Machine-learning estimates, not calculations

cubic TmAu(110)/tetragonal TaO2(110) interface by estimated r2SCAN+rVV10 => work per unit area to separate the interface into two free surfaces 2.26 J/m²
rhombohedral La4Ti3O12(0001)/orthorhombic BeSiN2(100) interface by estimated r2SCAN+rVV10 => work per unit area to separate the interface into two free surfaces 2.8 J/m²
α-MoB(001)/cubic YSb(100) interface by estimated r2SCAN+rVV10 => work per unit area to separate the interface into two free surfaces 2.08 J/m²
orthorhombic CaAg(001)/rutile RuO2(100) interface by estimated r2SCAN+rVV10 => work per unit area to separate the interface into two free surfaces 2.93 J/m²
chalcopyrite AgAlTe2(101)/cubic TbNiSb(110) interface by estimated r2SCAN+rVV10 => work per unit area to separate the interface into two free surfaces 1.09 J/m²
NaCl-type NaH(100)/hexagonal MoSe2(0001) interface by estimated r2SCAN+rVV10 => work per unit area to separate the interface into two free surfaces 0.29 J/m²
tetragonal MoO2(100)/hexagonal MoTe2(0001) interface by estimated r2SCAN+rVV10 (remark: this method failed a lab check: work of separation) => work per unit area to separate the interface into two free surfaces 0.29 J/m²
P42/mnm MoO2(001) on P63/mcm Ti5Si3(10-10) by estimated r2SCAN+rVV10 => work per unit area to separate the interface into two free surfaces 3.96 J/m²
cubic TiIr3(111)/kagome CoSn(0001) interface by estimated r2SCAN+rVV10 => work per unit area to separate the interface into two free surfaces 5.14 J/m²
I-42d ZnGeP2(101) on C2/m Zn2V2O7(110) by estimated r2SCAN+rVV10 => work per unit area to separate the interface into two free surfaces 0.61 J/m²
Pnma PbBi2S4(001) on Cmc21 Sr2Nb2O7(010) by estimated r2SCAN+rVV10 => work per unit area to separate the interface into two free surfaces 0.33 J/m²
bcc Li(110)/hexagonal K3As(0001) interface by estimated r2SCAN+rVV10 (remark: this method failed a lab check: work of separation) => work per unit area to separate the interface into two free surfaces 0.5 J/m²
tetragonal MnO2(100)/cubic Ge(111) interface by estimated r2SCAN+rVV10 => work per unit area to separate the interface into two free surfaces 1.62 J/m²
cubic BaNbO3(100)/tetragonal BiOCl(001) interface by estimated r2SCAN+rVV10 (remark: this method failed a lab check: work of separation) => work per unit area to separate the interface into two free surfaces 1.22 J/m²
tetragonal MoO2(001)/orthorhombic NiGe(001) interface by estimated r2SCAN+rVV10 => work per unit area to separate the interface into two free surfaces 1.48 J/m²
hexagonal LaZn5(0001)/hexagonal NbN(10-10) interface by estimated r2SCAN+rVV10 => work per unit area to separate the interface into two free surfaces 2.07 J/m²
cubic YH2(110)/orthorhombic Gd3GaO6(110) interface by estimated r2SCAN+rVV10 (remark: this method failed a lab check: work of separation) => work per unit area to separate the interface into two free surfaces 1.71 J/m²
cubic Pd13Te3(100)/cubic VN(100) interface by estimated r2SCAN+rVV10 => work per unit area to separate the interface into two free surfaces 1.97 J/m²
hexagonal Sc5Ge3(0001)/rhombohedral Al2O3(0001) interface by estimated r2SCAN+rVV10 (remark: this method failed a lab check: work of separation) => work per unit area to separate the interface into two free surfaces 2.4 J/m²
hexagonal WN(10-10)/monoclinic Sr2Ru3O10(10-1) interface by estimated r2SCAN+rVV10 => work per unit area to separate the interface into two free surfaces 1.94 J/m²
F-43m GaN(110) on R-3m RbSmSe2(0001) by estimated r2SCAN+rVV10 => work per unit area to separate the interface into two free surfaces 0.41 J/m²
cubic RhSi(100)/tetragonal TmOI(001) interface by estimated r2SCAN+rVV10 (remark: this method failed a lab check: work of separation) => work per unit area to separate the interface into two free surfaces 0.44 J/m²
cubic KZnF3(110)/orthorhombic La2TiO5(001) interface by estimated r2SCAN+rVV10 => work per unit area to separate the interface into two free surfaces 1.16 J/m²
Pnna GeAsSe(001) on R-3m BaNiF6(10-10) by estimated r2SCAN+rVV10 => work per unit area to separate the interface into two free surfaces 0.26 J/m²
tetragonal Zr3Te(110)/orthorhombic InGaN2(010) [wurtzite (10-10)] interface by estimated r2SCAN+rVV10 (remark: this method failed a lab check: work of separation) => work per unit area to separate the interface into two free surfaces 3.63 J/m²
tetragonal Zr3Te(100)/cubic AlP(100) interface by estimated r2SCAN+rVV10 (remark: this method failed a lab check: work of separation) => work per unit area to separate the interface into two free surfaces 2.74 J/m²
P63/mmc Zr(0001) on C2/c Pd5B2(100) by estimated r2SCAN+rVV10 => work per unit area to separate the interface into two free surfaces 4.12 J/m²
tetragonal CdGeAs2(110)/tetragonal CdSnP2(110) interface by estimated r2SCAN+rVV10 => work per unit area to separate the interface into two free surfaces 1.49 J/m²
Fm-3m GeTe(110) on Pbcn Rh2O3(001) by estimated r2SCAN+rVV10 => work per unit area to separate the interface into two free surfaces 1.45 J/m²
spinel Mg2GeO4(111)/palmierite-type Ba3V2O8(0001) interface by estimated r2SCAN+rVV10 => work per unit area to separate the interface into two free surfaces 2 J/m²
cubic CoGa(111)/cubic Ir(111) interface by estimated r2SCAN+rVV10 => work per unit area to separate the interface into two free surfaces 4.56 J/m²
hexagonal Ti(0001)/tetragonal Ni2B(101) interface by estimated r2SCAN+rVV10 => work per unit area to separate the interface into two free surfaces 5.32 J/m²